Machine-learning estimates, not calculations

According to estimated HSE06, a complex of In in place of one Hf atom and a Mn_i interstitial in polar orthorhombic HfO2 has a fixed-charge binding energy for In_Hf(-1) + Mn_i(+1) → In_Hf–Mn_i(0) of 0.44 eV. At the ML-predicted HSE06 level, Cl on C's site next to Sb on C's site in 3C-SiC shows a binding energy at E_F = the valence band's top of -1.32 eV.